These calculated values have been blurred a little, so none is exact.

Note that the approximate HSE06 hybrid DFT total energy with the impurity replacing In in the first atomic layer of InP minus that with it at the main interface site for boron sitting on gallium or indium sites where the In₀.₅Ga₀.₅As layer meets the underlying InP(001) (1.43×10¹⁴/cm²) is about -0.05 eV.
The approximate HSE06 hybrid DFT value of the migration barrier for 3D percolation for diffusion of P-site S via P vacancies in zinc-blende gallium monophosphide (F4̄3m, q=+2) (remark: The guest and the vacancy have formal charges of one sign, so they may repel, and be kept together only by the definition) is 2.3 eV.
In this work, the transition level (2+/−) above E_v for an Al substitutional on Si neighboring a N substitutional on O in hafnon (hafnium(IV) silicate) (remark: the host may rearrange around Al_Si–N_O(+2)) at the approximate PBE0 level is about 2.5 eV.
For a system consisting of Sr₂In₂O₅(100) [Ima2] with a ZnSiAs₂(101) [I4̄2d] overlayer, the approximate r2SCAN+rVV10 with HSE06 band edges band offset VBM(ZnSiAs₂) − VBM(Sr₂In₂O₅) is about 0.5 eV.
